Machine-learning estimates, not calculations

Within ML-predicted r²SCAN+rVV10, MoO2(100) [P42/mnm] on a CuAl2(101) [I4/mcm] substrate is found to have a work of separation of 2 J/m2. Cr2AlC(0001) [P63/mmc] on a Tm2O2S(0001) [P-3m1] substrate was studied in ML-predicted r²SCAN+rVV10 (remark: this method failed a lab check: work of separation), where its work of separation equals 2.3 J/m2. Within ML-predicted r²SCAN+rVV10, I4/mcm Ni2B(110) on Pnma Ca2GeO4(101) (remark: this method failed a lab check: work of separation) is found to have a work of separation of 1.2 J/m2. Within ML-predicted r²SCAN+rVV10, YPt3(110) [Pm-3m] on a Ca3WO6(10-1) [P21/c] substrate (remark: this method failed a lab check: work of separation) is found to have a work of separation of 1.8 J/m2.